MgPd3B(010) surface [Cc] / ML-r²SCAN / work function 4.30 eV
Sr3Se2SO12 [C2], evaluated at temperature T = 300 K / ML-r²SCAN / isotopically pure lattice thermal conductivity 1.07 W/(m K)
CoSn2/InAlAs2(001) interface / ML-r²SCAN with HSE06 band edges (remark: this method failed a lab check) / electron barrier 0.60 eV
Mg-Si-La-O glass (cation ratio Mg:Si:La = 51:32:17) / an ML model of a learned potential / density 3.63 g/cm³
Hf4Ta2C5 [C2/m], (001) surface / ML-r²SCAN / surface energy 2.63 J/m2
BiMnVO6 [P21212] / ML-r²SCAN / electronic permittivity by r2SCAN 7.61
GaN channel with an a-Ti0.9Mg0.1Se1.9 dielectric / ML-r²SCAN with hybrid band edges (remark: a learned potential made the glass; this method failed a lab check) / electron barrier 0.63 eV
La3RhSe2 [P-3m1] / ML-r²SCAN / shear modulus 28.2 GPa
CdHF3 [P21/c] / ML-HSE / predicted band gap 6.13 eV
Ba2KReO6 [Fm-3m], single K ↔ Re site swap, charge: 0 / ML-r²SCAN / energy to exchange two nearby atoms 6.44 eV
Ti3GaY2 [P63/mmc] / ML-r²SCAN / plasma frequency 1.80 eV
SrHgS2(010) surface [Cm], from the bulk band edges / ML-r²SCAN / ionization energy 5.17 eV